crystal & space group & theory & m_h [m_e] \\
\hline
La₂Zr₂O₇ & Fd3̄m & ML-r²SCAN & 1.88 \\